Rough figures, taken from calculations and perturbed at random.

System: BiOCl/WTe₂ bilayer (remark: unreliable, as it has next to no gap); functional: approximate r2SCAN+rVV10 with HSE06 band edges; conduction band step from WTe₂ to BiOCl: -1.2 eV.
For a Σ5(210) grain boundary in Cu with O at interstitial site 1 (2-fold supercell), the approximate r2SCAN per-defect segregation energy is about -1.29 eV.
The short answer is that the approximate dielectric-dependent hybrid + SOC conduction band step from BiInO₃ to BaTiO₃ for a BiInO₃/BaTiO₃ heterostructure, strained to BaTiO₃ (001) (remark: this method failed a lab check: barrier for electrons) is -0.97 eV.
Approximate r2SCAN | the GaAs/Ge(110) interface | valence band step from Ge to GaAs | -0.47 eV
The approximate r2SCAN+rVV10 with HSE06 band edges number for the valence band step from Ba₃W₂O₉ to CuBSe₂ of the tetragonal CuBSe₂(110)/rhombohedral Ba₃W₂O₉(011̄2) heterojunction is about 3.63 eV.
Going by approximate r2SCAN, the upper limit on E_mig for 3D diffusion for Hfᵢ diffusion in β-Ga₂O₃ (charge state +4) (remark: In r2SCAN a form with the displaced host atom further from the guest, or the host further rearranged, lies up to 0.4 eV below the lowest compact form) should be about 2.20 eV.
The pair binding energy (energy cost of separating the pair) for (B_Mg-Hᵢ)²⁺ formed from B_Mg¹⁺ + Hᵢ¹⁺ obtained with approximate PBE0 for the hydrogen-boron pair (Hᵢ–B_Mg) in rock salt MgO is 1.33 eV.
Estimated E(3+/1+) - E_VBM for an arsenic-site vacancy (V_As) in zinc blende AlAs (F4̄3m) (approximate r2SCAN): 0.24 eV.
The table lists the approximate HSE06 E_CBM - E(1-/2-) for the nitrogen-boron pair (N_O–B_Si) in sinoite (Si₂N₂O) as 3.23 eV.
Result for the rhombohedral CaGa₂As₂(101̄4)/rhombohedral YOF(0001) heterojunction, approximate r2SCAN+rVV10 with HSE06 band edges level, conduction band step from YOF to CaGa₂As₂: -0.6 eV.
The approximate r2SCAN functional places the E_bind of the vacancy-impurity complex (attractive if > 0) for vanadium migration by the vacancy mechanism in Ir (Fm-3m, fcc, on Ir's site, paired with a vacancy of Ir) at -0.19 eV.
The approximate r2SCAN+rVV10 with HSE06 band edges data give the conduction band step from PbI₂ to Bi₂Se₃ for Bi₂Se₃/PbI₂ bilayer as -1.3 eV.
[approximate r2SCAN (VASP, relaxed)] The segregation energy with respect to a bulk site for substitutional Sn on Si site 1 of plane 4, with 4 Si nearest neighbors, in sample 3 of an amorphous Pt₀.₅₀Si₀.₅₀ contact to Si is 0.1 eV.
The predicted pair binding energy (energy cost of separating the pair) for neutral defects for Si on Ge's site next to a vacancy of Ge in rutile GeO2 (P42/mnm) (remark: the host may rearrange around Si_Ge–v_Ge(0); Si_Ge–v_Ge can rearrange into a lower defect; v_Ge(0) can rearrange into a lower defect; the host may rearrange around v_Ge(0); v_Ge can rearrange into a lower defect), using approximate HSE06, is -0.17 eV.
Next is the vacancy-sulfur pair (V_Hf–S_O) in baddeleyite-type HfO₂ (remark: S_O–v_Hf(0) can rearrange into a lower defect; S_O–v_Hf can rearrange into a lower defect; the host may rearrange around v_Hf(0)), where approximate r2SCAN puts the pair binding energy (energy cost of separating the pair) for (S_O-V_Hf)⁰ formed from S_O⁰ + V_Hf⁰ at about 7.30 eV.
The conduction band step from PtTe₂ to LaOCl obtained with approximate r2SCAN+rVV10 with HSE06 band edges for LaOCl/PtTe₂ bilayer is about 2.21 eV.
Approximate r2SCAN | the O interstitial at the interface between Ge and the Si(001) substrate (1.69×10¹⁴ per cm²) (remark: a nearly equal site gives another shift) | band alignment shift δ(E_Ge − E_Si) | 0.06 eV
